Machine-learning estimates, not calculations

| Crystal | Space group | System | Method | Remark | Result |
|---|---|---|---|---|---|
| zinc-blende GaP | - | Hf on Ga's site next to Ta on Ga's site | ML-estimated HSE06 | shallow levels aren't counted | E(+3/+2) − E_VBM 0.44 eV |
| SiGe, ordered as zinc blende (the real alloy is random) | - | In occupying one Ge site adjacent to the V_Si defect | ML-predicted HSE06 | shallow levels aren't counted | transition level above valence band (+1/0) 0.09 eV |
| orthorhombic YF3 | - | +2 state of Fe interstitial | ML-estimated r2SCAN | - | migration barrier 1.51 eV |
| diamond (C) | - | substitutional nickel on the carbon sublattice paired with silicon on the carbon site | ML-predicted HSE06 | - | binding energy (positive if they attract) (Ni_C(-2) + Si_C(0) → Ni_C–Si_C(-2)) -0.28 eV |
| bulk 2H-MoS2 | - | F_S substitutional defect next to one Cr atom in an interstitial position | ML-predicted HSE06 | - | binding energy for F_S(0) + Cr_i(+1) → F_S–Cr_i(+1) 0.97 eV |
| wurtzite GaN | P63mc | first-neighbour pair formed by the S-on-N substitution and one F atom in place of a host N atom | estimated HSE06 | - | binding energy of the pair in charge state +1 0.69 eV |
| θ-Al2O3 | - | Ru interstitial [+2] | estimated r2SCAN | - | migration barrier 1.38 eV |
| β-Ga2O3 | - | interstitial Nb in the +3 charge state | ML-predicted r2SCAN | - | migration barrier 1.32 eV |
| cubic Sc2O3 | Ia-3 | substitutional Re on the Sc site next to W occupying one Sc site | ML-estimated HSE06 | - | stabilization energy of the pair in Re_Sc(0) + W_Sc(+1) → Re_Sc–W_Sc(+1) 0.71 eV |
| wurtzite AlN | P63mc | single Se atom replacing N immediately neighbouring the B_Al substitutional defect | estimated HSE06 | - | binding energy at E_F = the conduction band's bottom 1.75 eV |
| monoclinic ZrO2 | - | nearest-neighbor pair of a Ni_i interstitial and Ba replacing a Zr atom | ML-predicted HSE06 | shallow levels aren't counted | +1/0 charge-state transition energy above the VBM 1.3 eV |
| zinc-blende GaAs | - | complex of substitutional Ag on the Ga sublattice and Cu replacing a Ga atom | ML-HSE06 | shallow levels aren't counted | -1/-2 level, VBM-referenced 0.43 eV |
| diamond cubic Si | Fd-3m | P on Si's site next to interstitial Fe | estimated HSE06 | - | binding energy (positive if they attract) (P_Si(+1) + Fe_i(0) → P_Si–Fe_i(+1)) -0.01 eV |
| hafnon, HfSiO4 | - | substitutional Te on the O site in the first coordination shell of Zr at a site normally held by Si | estimated HSE06 | - | equilibrium binding energy at the conduction band's bottom 0.28 eV |
| cassiterite (SnO2) | - | Fe on Sn's site next to a vacancy of O | surrogate HSE06 | shallow levels aren't counted | +1/0 level below the conduction band minimum 0.21 eV |
| rhombohedral LaAlO3 | R-3c | complex of Mo on the Al site and Zr in place of one La atom | surrogate HSE06 | - | pair binding energy at total charge +2 0.13 eV |